Formula; Symmetry; Case; Method; COOH adsorption energy (RPBE) [eV]
SmAl4In; F-43m; (100) surface; ML-RPBE; -0.95